In₂Al₃As₅ (space group Pmn2₁, orthorhombic) by ML-G0W0 with spin-orbit coupling -> predicted band gap 1.86 eV
ScTa₂N₃ (space group P-3m1, trigonal) by ML-r²SCAN -> modulus of rigidity (G) 180 GPa
Al0.6875Ga0.3125Sb/In0.3125Ga0.6875As0.25Sb0.75 on InAs(001) by ML-HSE06 + spin-orbit coupling (remark: this method failed a lab check) -> conduction-band edge of the second layer above that of the first layer -0.78 eV
BL CdIn₂S₄ (SG #160) by ML-r2SCAN+rVV10 (remark: this method failed a lab check) -> work of separation W_sep 0.435 J/m2
a-(Al₂O₃)₀.₇₄(Ga₂O₃)₀.₂₆ by ML-r²SCAN (remark: a learned potential made the glass) -> total dielectric constant (electronic + ionic) 9.3
Cd₄OS₃ (space group Pmn2₁, orthorhombic), interstitial hydrogen atom (Hᵢ) by ML-HSE06 (remark: further charges may be stable) -> ε(1+/0) − E_v 1.77 eV
LaIn₃Si₂ (space group Imma, orthorhombic) by ML-r²SCAN -> plasma frequency ω_p 4.32 eV
Y₂Ag₂Al₃ (space group C2/m, monoclinic) by ML-r²SCAN -> plasma frequency ω_p 3.79 eV
DyAl₆Fe₃Cu₄(101) (space group Pmmm, orthorhombic) by ML-r²SCAN -> E_vac − E_F 4.19 eV
RbAuUTe₃(010) (space group Cmcm, orthorhombic), from the bulk band edges by ML-HSE06 -> E_vac − E_VBM 3.31 eV
RbNb3Mo2O14 (space group R32) by ML-HSE06 -> enthalpy of formation -2.38 eV atom⁻¹
La2RuNi3Al4 (space group P-4m2) by ML-r²SCAN -> plasma frequency ω_p 3.56 eV
a-Ga₁₂Se₈₈ by ML-HSE06 (remark: a learned potential made the glass) -> predicted band gap (tail states excluded) 1.91 eV
Sc₂Al₃V₄Zn₃ (space group Cmc2₁, orthorhombic) by ML-r²SCAN -> plasma frequency ω_p 1.48 eV
Sc₂C(10-10) (space group P-3m1, trigonal) by ML-r²SCAN -> E_surf 1.43 J/m2
GaN (10−10) with a Bi (0001) overlayer by ML-r2SCAN+rVV10 with HSE06 band edges -> E_c − E_F at the interface 1.37 eV